# A fitted model's guesses for real and hypothetical materials (not calculations)

crystal	space group	theory	low-frequency dielectric constant
B2 Ga2 O7 Sr1	Cmcm	ML-r2SCAN meta-GGA	8.5
Lu4 Mg1 O7	P3m1	ML-r2SCAN and HSE06	13.6
Mg6 O8 Sn1	Fm-3m	ML-r2SCAN meta-GGA	9.3
As1 Ba2 Mg1 P1	C2/m	ML-r2SCAN and r2SCAN+rVV10	17.2